# Properties predicted by machine learning for known or invented materials (not calculations)

According to ML-DFT-r2SCAN, RhRu$_{3}$Zr$_{4}$ [Pmmm] has an elastic constant (C11) of 298 GPa.

At the ML-DFT-r2SCAN level, AlGeP [P3m1] shows an elastic constant (C11) of 160 GPa.

According to ML-DFT-r2SCAN, Al$_{3}$Zr$_{5}$Sc [P6$_{3}$/mcm] has an elastic constant (C11) of 192 GPa.

According to ML-DFT-r2SCAN, AlFeSb [Iba2] has an elastic constant (C11) of 150 GPa.